Surrogate-model predictions

ML-r²SCAN+rVV10 gives an Y3Ge5(010) [Fdd2]/ThN(100) [Fm-3m] stack a work of separation of 1.62 J/m².
ML-r²SCAN+rVV10 predicts that an Os(0001) [P63/mmc]/Ba2ZnSb2(010) [Ibam] stack (remark: this method failed a lab check: work of separation) has a work of separation of 1.83 J/m².
ML-r²SCAN+rVV10 gives a MgAl2O4(100) [Fd-3m]/NaYS2(10-14) [R-3m] stack a work of separation of 1.44 J/m².
ML-r²SCAN+rVV10 gives a BaSnO3(110) [Pm-3m]/Gd2Sn2O7(110) [Fd-3m] stack a work of separation of 1.53 J/m².